Within ML-r2SCAN+rVV10, 1L SnS2 on a Cu(110) electrode is found to have an unrelaxed work of adhesion of 4.36 J/m^2. Within ML-r2SCAN+rVV10, melt-quenched amorphous Ga-Ge-O (cation ratio Ga:Ge = 76:24) (remark: a learned potential made the glass) is found to have a Young's modulus E of 102 GPa. Within an ML model of an optimally tuned hybrid with spin-orbit coupling, Cu3NbS4 (P-43m) is found to have a predicted VBM–CBM gap of 2.93 eV. Ca2GaTaO6 (I4/m) (at 300 K) was studied in ML-r²SCAN, where its isotope-pure lattice thermal conductivity (LTC) equals 5.1 W/m·K. Within ML-r2SCAN+U+rVV10, HfOCl3 (P42/mnm) is found to have a valence-band hole effective mass of 2.23 m_e. NaCdSbS3 (C2/c) was studied in ML-HSE06, where its predicted VBM–CBM gap equals 2.44 eV. Sc3AgAsS2O (R3) was studied in ML-rev-vdW-DF2, where its predicted VBM–CBM gap equals 0.00 eV. Within ML-HSE06 + spin-orbit coupling, the interface of In0.5625Ga0.4375As0.5625P0.4375 with AlAs0.6875P0.3125, coherently strained to (001)-oriented InP (remark: this method failed a lab check) is found to have a conduction-band edge of AlAs0.6875P0.3125 above that of In0.5625Ga0.4375As0.5625P0.4375 of 0.28 eV.